Learned estimates of DFT results for possibly hypothetical materials (not first-principles results):

| crystal | symmetry | functional | D(E$_{F}$) [per eV per atom] |
|---|---|---|---|
| TiP$_{2}$ | C2/m | ML-r²SCAN | 0.247 |